Surrogate-model predictions

crystal & space group & case & functional & pair binding energy (As_C(+1) + F_C(0) → As_C–F_C(+1)) [eV] \\
\hline
4H-SiC & P63mc & complex of As in place of one C atom and F in place of one C atom & ML-predicted HSE06 & 1.16 \\